ScHf4Mg3N8 [R-3m] by ML-r2SCAN -> R at λ = 550 nm 14.5 %
Nb₆NiGe [Pm-3] by ML-r2SCAN -> electronic density of states N(E_F) with SO coupling 1.24 per eV per atom
BaLiScS3 [Cmcm] by ML-r2SCAN -> estimated band-gap deformation potential dE_g/d ln V 1.62 eV
Pt3SiAs [C2/m] by ML-r2SCAN -> electronic density of states N(E_F) with SO coupling 0.322 per eV per atom
CaZn₄Te₅ [P3m1] by ML-r2SCAN+rVV10 and r2SCAN -> intensity of the strongest IR band 565 km/mol
Mo₂Ru₅GaB₂ [P4/mbm] by ML-r2SCAN -> imaginary part of the interband dielectric function at 1.5 eV 36.3
Si4Bi2As3N3O14 [C2] by ML-HSE06 -> refractive index 1.83
TiNb₃Si₂O₂ [P3m1] by ML-r2SCAN -> lowest Drude plasma frequency 2.51 eV
Cd₂Mg₅Si₈O₂₂(OH)₂ [C2/m] by ML-r2SCAN shifted to the HSE06 gap -> threshold energy for direct absorption of 1 per micrometer 6.17 eV
Ti₁₁Au₄Zn₉ [Cmmm] by ML-r2SCAN -> density of states at the Fermi energy 0.494 per eV per atom
NbFeMn₂ [Fm-3m] by ML-r2SCAN -> imaginary part of the interband dielectric function at 1.25 eV 32.6
CoFeSi₂O₆ [P-1] by ML-r2SCAN+U -> max. phononic bandgap width 138 cm-1
V₆Mg₂₃As [Fm-3m] by ML-r2SCAN -> hydrostatic bulk modulus 51 GPa
Sr₃Pd₉GeP₂ [P-3m1] by ML-r2SCAN -> R at λ = 550 nm 47.6 %
CsSmZnTe₃ [Cmcm] by ML-r2SCAN -> hole effective mass along the c axis 1.49 m0
V3Zn3GeSO11 [C2/c] by ML-r2SCAN -> B/G ratio 2.75